Machine-learning estimates, not calculations

beta-Ga2O3 (space group C2/m), Cu on Ga's site next to N on O's site
functional: surrogate HSE06
remark: shallow levels aren't counted
transition level above valence band (+1/0): 2.12 eV

beta-Si3N4, Fe-P pair (Fe_i–P_N)
functional: surrogate HSE06
remark: shallow levels aren't counted
transition level above valence band (+2/+1): 1.05 eV

cubic BN, K-Cl pair (K_i–Cl_i)
functional: ML-predicted HSE06
remark: shallow levels aren't counted
transition level above valence band (+2/+1): 2.84 eV

ferroelectric orthorhombic HfO2, N-La pair (N_i–La_Hf)
functional: ML-estimated HSE06
remark: shallow levels aren't counted
transition level above valence band (0/-2): 2.78 eV

anatase (TiO2), S-F pair (S_O–F_O)
functional: estimated HSE06
remark: shallow levels aren't counted
transition level above valence band (+7/+5): 1.66 eV

rhombohedral LaAlO3 (space group R-3c), N on O's site next to Si on Al's site
functional: surrogate HSE06
remark: shallow levels aren't counted
transition level above valence band (+1/0): 1.7 eV

CaF2 (space group Fm-3m), Re on Ca's site next to Te on F's site
functional: surrogate HSE06
remark: shallow levels aren't counted
transition level above valence band (+8/+6): 0.41 eV

hexagonal La2O3, H-Nb pair (H_i–Nb_La)
functional: surrogate HSE06
remark: shallow levels aren't counted
transition level above valence band (+3/+1): 3.03 eV